# Surrogate-model predictions for materials that may not exist

compound  symmetry  theory  result
junction between AlxGa1−xSb (x = 0.25) and AlSb on a (110) GaSb substrate  -  ML-HSE06 + SOC  estimated band gap of Al0.25Ga0.75Sb 0.89 eV
LaYIrTi2  #12  ML-r2SCAN meta-GGA  stiffness matrix element C66 31.0 GPa
YAuAl5  P4/mmm  ML-r2SCAN meta-GGA  bare Drude plasma energy 5.29 eV
Ca2SiSe2S2  P21/m  ML-r2SCAN + SOC  conduction band spin-splitting energy 0.0 meV